Estimates, from a fitted model

# ML-estimated nanoindentation hardness [GPa]; ML-estimated formation enthalpy [eV/atom]
HfSnAu: 3.21 -0.50
CeMn2Os2: 6.9 -0.19
BCeC4: 10.9 -0.20
Ga<sub>12</sub>Te: 2.32 -0.11
F<sub>5</sub>Ge<sub>3</sub>: 1.74 -2.03
Ga<sub>6</sub>P: 3.59 -0.13
Al<sub>2</sub>NiS<sub>4</sub>: 4.55 -1.13
C5CeNbTaTiV: 22.5 -0.69
TaN2: 27.7 -0.83
YB<sub>4.275</sub>Pt<sub>1.425</sub>: 17.6 -0.58
Yb<sub>3</sub>ClS<sub>4</sub> (Cmcm, orthorhombic): 2.56 -2.26
Au<sub>2</sub>Ge: 2.39 0.00
BaSiSe<sub>3</sub>: 1.95 -1.40
Mg<sub>4</sub>Nb<sub>7</sub>Ge<sub>8</sub>: 7.6 -0.45
TaB<sub>12</sub>: 27.6 -0.16
In4GeTe3: 1.99 -0.30
Si<sub>2</sub>Ni<sub>5</sub>: 7.4 -0.47
Ta<sub>0.4</sub>W<sub>0.6</sub>N: 19.0 -0.72
La<sub>4</sub>Pd<sub>7</sub>O<sub>16</sub>: 7.3 -1.87
Hf6CoN9: 18.3 -1.64
CeNi2Sn: 4.28 -0.54
Ti<sub>0.4</sub>V<sub>0.6</sub>C (Fm-3m, cubic): 34.3 -0.74
Ba3V2O6 (P-1): 6.4 -2.89
Cs<sub>6</sub>Ta<sub>4</sub>S<sub>25</sub>: 1.45 -0.94